These calculated values have been blurred a little, so none is exact.

The approximate r2SCAN+rVV10 prediction for the work of separation of Cmcm ZrSi2(010) on Pm-3m BaZrO3(100) (remark: this method failed a lab check: work of separation) is 1.6 J/m^2.
The value we adopt for the approximate r2SCAN+rVV10 work of separation of the Ta-terminated Ta₂B (001)–TiN (001) interface is 3.5 J/m^2.
The approximate r2SCAN+rVV10 prediction for the work of separation of tetragonal MoSi₂ (101) with an orthorhombic ZrSi (111) overlayer is 2.7 J/m^2.
The table lists the approximate r2SCAN+rVV10 work of separation for Na(110) on TiSi(110) (FeB structure) as about 1.03 J/m^2.
With exchange and correlation described by approximate r2SCAN+rVV10, the work of separation for Pbca PdSe2(001) on F-43m VFeSb(100) is about 1.6 J/m^2.
In the case of monoclinic Nb₂Se₃ (10-1) with a hexagonal Ti₂GaC (0001) overlayer, the work of separation from approximate r2SCAN+rVV10 is 2.67 J/m^2.
The entry for hexagonal Zr₅Si₃ (10-10) with a NaCl-type ThP (100) overlayer records the approximate r2SCAN+rVV10 work of separation as 2.5 J/m^2.
Based on approximate r2SCAN+rVV10, the work of separation for monoclinic NbTe₂ (20-1) with a cubic ZrN (100) overlayer is estimated at about 1.6 J/m^2.
Based on approximate r2SCAN+rVV10, the work of separation for tetragonal Ga₂AsP (100) [zincblende (110)] with a rhombohedral Bi₂Te₂Se (0001) overlayer is estimated at about 0.21 J/m^2.
Approximate r2SCAN+rVV10 puts the work of separation for rhombohedral RbLuO₂ (10-14) with a tetragonal SrMoO₄ (112) overlayer at 1.3 J/m^2.
Using approximate r2SCAN+rVV10, we find that the work of separation for Pm-3m Ti3InN(110) on F-43m CdS(110) (remark: this method failed a lab check: work of separation) is 2.80 J/m^2.
In approximate r2SCAN+rVV10, the work of separation associated with the LiYF₄ (112)–Nb (110) interface (remark: this method failed a lab check: a work of adhesion's change between two substrates) is about 0.08 J/m^2.
For rhombohedral ZnPdF₆ (0001) with an orthorhombic Hf₃AlN (010) overlayer (remark: this method failed a lab check: work of separation), the work of separation expected from approximate r2SCAN+rVV10 is about 7.26 J/m^2.
In approximate r2SCAN+rVV10, the work of separation associated with cubic NiMnSb (100) with a CaF2-type NiSi₂ (110) overlayer is 3.41 J/m^2.
Entry for the KCl (110)–Ru (0001) interface (remark: this method failed a lab check: a work of adhesion's change between two substrates): approximate r2SCAN+rVV10 work of separation = 0.26 J/m^2.
